Estimates for ideal, clean interfaces

Formula & Theory & Remark & Ideal work of separation [J m-2] \\
\hline
cubic iron(100)/monoclinic neodymium diselenide (100) junction & ML-predicted r2SCAN+rVV10 & this method failed a lab check: work of separation & 1.89 \\
tetragonal niobium phosphide (001)/cubic sodium fluoride (100) junction & ML-predicted r2SCAN+rVV10 & this method failed a lab check: work of separation & 1.2 \\
hexagonal tungsten diselenide (0001)/hexagonal potassium arsenide (10$\bar{1}$1) junction & ML-predicted r2SCAN+rVV10 & - & 0.4 \\
cubic TbMg(111)/cubic silver(111) junction & ML-predicted r2SCAN+rVV10 & - & 2.14 \\
P63/mmc Tm(0001) on P4/nmm ThOSe(001) & ML-predicted r2SCAN+rVV10 & this method failed a lab check: work of separation & 1.78 \\
Ta-terminated tungsten carbide-structured tantalum nitride (0001)–CuZn(110) interface & ML-predicted r2SCAN+rVV10 & this method has passed no lab check, and failed one on pairs that react & 4.28 \\
cubic trimolybdenum silicide (100)/cubic barium telluride (100) junction & ML-predicted r2SCAN+rVV10 & this method failed a lab check: work of separation & 1.53 \\
cubic rubidium hexachloroplatinate (110)/rhombohedral Ga$_{7}$Te$_{10}$(01$\bar{1}$2) junction & ML-predicted r2SCAN+rVV10 & - & 0.37 \\
orthorhombic germanium selenide (100)/trigonal magnesium bromide (0001) junction & ML-predicted r2SCAN+rVV10 & - & 0.23 \\
cubic MgCu$_{2}$(100)/tetragonal Nb$_{5}$Se$_{4}$(110) junction & ML-predicted r2SCAN+rVV10 & - & 1.44 \\
Pm-3m HfIr3(100) on Pnma TiB(001) & ML-predicted r2SCAN+rVV10 & - & 5.79 \\
hexagonal pentatitanium trisilicide (10$\bar{1}$0)/rhombohedral KLaO$_{2}$(10$\bar{1}$4) junction & ML-predicted r2SCAN+rVV10 & this method failed a lab check: work of separation & 1.25 \\
rhombohedral NaHoS$_{2}$(0001)/tetragonal Sr$_{3}$Ti$_{2}$O$_{7}$(001) junction & ML-predicted r2SCAN+rVV10 & - & 0.64 \\
magnesium oxide (001)–AgMg(110) interface & ML-predicted r2SCAN+rVV10 & this method failed a lab check: a work of adhesion's change between two substrates & 0.55 \\
cubic calcium(100)/cubic platinum(111) junction & ML-predicted r2SCAN+rVV10 & - & 3.46 \\
P4/nmm ZrSiS(001) on P4/mmm CuAu(110) & ML-predicted r2SCAN+rVV10 & - & 1.01 \\
rhombohedral nickel(II) sulfide (11$\bar{2}$0)/tantalum nitride (10$\bar{1}$1) [P$\bar{6}$m2] junction & ML-predicted r2SCAN+rVV10 & - & 3.36 \\
Pmmm KAuO2(001) on F-43m YNiSb(110) & ML-predicted r2SCAN+rVV10 & - & 0.4 \\
Zr-terminated zirconium diboride (0001)–platinum(111) interface & ML-predicted r2SCAN+rVV10 & this method has passed no lab check, and failed one on pairs that react & 6.05 \\
yttrium orthoaluminate (010)–yttrium(0001) interface & ML-predicted r2SCAN+rVV10 & this method failed a lab check: a work of adhesion's change between two substrates & 3.16 \\
cubic TiRu(110)/trigonal CaCd$_{2}$As$_{2}$(0001) junction & ML-predicted r2SCAN+rVV10 & this method failed a lab check: work of separation & 1.89 \\
cubic lead(100)/orthorhombic LiC(101) junction & ML-predicted r2SCAN+rVV10 & this method failed a lab check: work of separation & 0.36 \\
hexagonal tantalum disulfide (0001)/orthorhombic strontium hafnate (010) junction & ML-predicted r2SCAN+rVV10 & this method failed a lab check: work of separation & 0.75 \\
rhombohedral RbSmS$_{2}$(0001)/hexagonal lanthanum fluoride selenide (10$\bar{1}$2) junction & ML-predicted r2SCAN+rVV10 & - & 0.44 \\
orthorhombic hafnium monosilicide (001)/tetragonal Nb$_{4}$O$_{5}$(201) junction & ML-predicted r2SCAN+rVV10 & - & 2.1 \\
cubic Cu$_{15}$Si$_{4}$(100)/hexagonal LaZn$_{5}$(11$\bar{2}$1) junction & ML-predicted r2SCAN+rVV10 & - & 2.67 \\
cubic copper(111)/hexagonal zirconium monotelluride (10$\bar{1}$0) junction & ML-predicted r2SCAN+rVV10 & - & 1.21 \\
I4/mcm Ta2Ni(110) on Pa-3 PdAs2(100) & ML-predicted r2SCAN+rVV10 & - & 3.89 \\
Fm-3m Ir(100) on P6/mmm YB2(10-11) & ML-predicted r2SCAN+rVV10 & - & 4.45 \\
cubic cobalt chromite (110)/tetragonal AlInAs$_{2}$(100) [zincblende (110)] junction & ML-predicted r2SCAN+rVV10 & - & 1.96 \\
rhombohedral aluminum fluoride (10$\bar{1}$1)/cubic aluminum antimonide (111)B junction & ML-predicted r2SCAN+rVV10 & - & 0.36 \\
cubic iridium(100)/cubic Nb$_{3}$Au(100) junction & ML-predicted r2SCAN+rVV10 & - & 6.07 \\